Calculated results with some random noise added

approximate HSE06 hybrid DFT predicts that C on O's site next to Ta on Hf's site in monoclinic HfO2 (space group P21/c) has a transition level above valence band (-1/-2) of 5.13 eV.
approximate HSE06 hybrid DFT predicts that the Cl$_{C}$–Ti$_{Si}$ center in 4H-silicon carbide (space group P6$_3$mc) has a transition level above valence band (0/-1) of 2.85 eV.
approximate HSE06 hybrid DFT gives interstitial N in wurtzite AlN (space group P63mc) a transition level above valence band (+3/+2) of 0 eV.
approximate HSE06 hybrid DFT gives the Ga$_{Al}$–Ge$_{Al}$ center in sapphire (aluminum oxide) (remark: some electrons of Ga_Al–Ge_Al(-3) may be the host's own) a transition level above valence band (-1/-3) of 7.4 eV.
approximate HSE06 hybrid DFT gives the In$_{Si}$–Co$_{i}$ center in diamond cubic silicon (space group Fd-3m) (remark: at or just beyond a band edge in HSE06) a transition level above valence band (+1/0) of 0 eV.
approximate HSE06 hybrid DFT predicts that the Vac$_{W}$–H$_{i}$ center in 2H-tungsten disulphide (space group P6$_3$/mmc) (remark: v_W–H_i(-3) may not be converged; at or just beyond a band edge in HSE06) has a transition level above valence band (-2/-3) of 1.32 eV.
approximate HSE06 hybrid DFT gives S on As's site next to a vacancy of Ga in CuAu-I ordered InGaAs2 (space group P-4m2) (an ordered alloy) (remark: S_As–v_Ga(0) may not be converged) a transition level above valence band (0/-1) of -0.08 eV.
approximate HSE06 hybrid DFT gives the Ge$_{Ga}$–Vac$_{O}$ center in β-gallium(III) oxide (space group C2/m) (remark: Ge_Ga–v_O(+3) has rearranged away from the named sites) a transition level above valence band (+3/+1) of 1.66 eV.